A fitted model's guesses for materials that may not exist (not calculations)

Task: estimate the ML-r2SCAN with HSE06 band edges result for the Fe_O defect in K3La6ErV2O18 (Pc, monoclinic) (remark: further charges may be stable; 4f levels left out).
Answer: (1+/0) level relative to the valence band maximum 2.58 eV